Machine-learning estimates, not calculations

At the surrogate r2SCAN+rVV10 level, P6$_3$/mmc Ru(0001) on a Pnnm CuSe$_2$(001) substrate shows a work of separation of 3 J/m².

According to surrogate r2SCAN+rVV10, P63/mmc Er(0001) on Fm-3m HoTe(100) has a work of separation of 1.8 J/m².

At the surrogate r2SCAN+rVV10 level, Pm$\bar{3}$m TbZn(100) on a Fm$\bar{3}$m ScS(100) substrate shows a work of separation of 2.1 J/m².

According to surrogate r2SCAN+rVV10, Pm-3m ScPt3(111) on P6/mmm ScB2(0001) has a work of separation of 5 J/m².